Neural-network predictions:

ML-r2SCAN+rVV10 predicts that a-Te-Ag-Ge-Sb (24 at.% Ag, 19 at.% Ge and 9 at.% Sb, balance Te) (remark: a learned potential made the glass) has an elastic modulus of 32.2 GPa.
ML-r2SCAN+rVV10 gives a-Te-As-Ge-Se (25 at.% As, 24 at.% Ge and 9 at.% Se, balance Te) (remark: a learned potential made the glass) an elastic modulus of 22.0 GPa.
ML-r2SCAN+rVV10 gives a-Ge-B-O (cation ratio Ge:B = 94:6) (remark: a learned potential made the glass) an elastic modulus of 42.2 GPa.
ML-r2SCAN+rVV10 predicts that amorphous hafnium tungsten titanium germanium oxide (Hf<sub>0.59</sub>W<sub>0.3</sub>Ti<sub>0.07</sub>Ge<sub>0.04</sub>O<sub>2.3</sub>) (remark: a learned potential made the glass) has an elastic modulus of 87 GPa.